Estimates, from a fitted model

Columns: ML-estimated forbidden gap [electron-volts]; ML-estimated bulk modulus [gigapascals]
Mn2Te2Cl2O5 | 3.37 41
Ba3Se3O8F | 4.51 47
Ge0.14TePb0.86 | 0.30 40
Ba0.1RbPb0.9PO4 | 4.34 34
Rb0.9K0.1ZnSb | 1.05 27
CeTeF | 1.66 69
Cs4Ce2Dy2ZrO10 | 3.40 75
CSe0.2O1.8 | 6.18 7.9
Ge0.06TeIn0.94 | 0.73 33
hexagonal KP4O6Cl (P6/mmm) | 5.41 18
K3La0.96Ce0.04P2O8 | 7.51 60
LiCdN | 1.02 100
ZnP1.7GeAs0.3 | 1.87 78
In0.2BiSb0.8TeSe2 | 0.41 42
Sr3.9Ba0.1Fe4O11 | 1.35 140
Cu2Sn0.7Ge0.3S3 | 1.22 72